Estimates from a network trained on simulations for real and hypothetical materials (not calculations):

Calculations on a Ga0.75In0.25P/Ga0.6875In0.3125Sb heterostructure, (001) orientation, at the in-plane lattice constant of GaP with ML-HSE06 with spin–orbit coupling (remark: this method failed a lab check) yield an E_v(In0.25Ga0.75P) - E_v(In0.3125Ga0.6875Sb) of -1.78 eV.
Calculations on the (101) surface of Be2MgSi2O7 [P-421m] with ML-DFT-r2SCAN yield a valence band maximum below the vacuum level of 7.18 eV.
With ML-r²SCAN+rVV10, we obtain for KPrMnTe3 [Cmcm, orthorhombic] a bulk modulus of 21.3 GPa.
With ML-DFT-r2SCAN, we obtain for a film of TiP on Cd2SeTe (001) an energy per unit interface area of 0.81 J/m^2.
Calculations on amorphous S0.72As0.28 with ML-r²SCAN+rVV10 (remark: a learned potential made the glass) yield a density (d) of 2.74 g/cm³.
Calculations on In migration by the interstitial mechanism in Y3ScIn4 [P4/mmm] (path: the easiest) with ML-r²SCAN on a learned potential's paths yield an activation energy for migration of 0.42 eV.
With ML-DFT-r2SCAN, we obtain for Ga8C [C2/m, monoclinic] a predicted energy band gap of 0.00 eV.
Calculations on the (111) surface of C6H4ClIO [P-4m2] with ML-r²SCAN+rVV10 yield an E_surf of 0.15 J/m^2.